Estimated by a model fitted to DFT

With ML-estimated HSE06 hybrid DFT, we obtain for interstitial cobalt neighboring a substitutional platinum impurity (Co_i–Pt_Si) in diamond cubic silicon (space group Fd-3m, #227) (remark: shallow levels aren't counted) a (0/1-) thermodynamic transition level above the valence band edge of 0.86 eV.
With estimated HSE06 hybrid DFT, we obtain for Ba on Ti's site next to Li on Sr's site in tetragonal SrTiO3 (space group I4/mcm) a binding energy Eb for neutral pair from neutral constituents (isolated defects minus complex) of 1.08 eV.